Ag₂HgGeTe₃Se [Cm] was studied in ML-r²SCAN+rVV10, where its κ_ph,min equals 0.32 W m⁻¹ K⁻¹. Within ML-DFT (r2SCAN), YZrN₂ [Pnma] (remark: probably metallic, and in good metals electrons carry most of the heat) is found to have a κ_ph,min of 1.6 W m⁻¹ K⁻¹.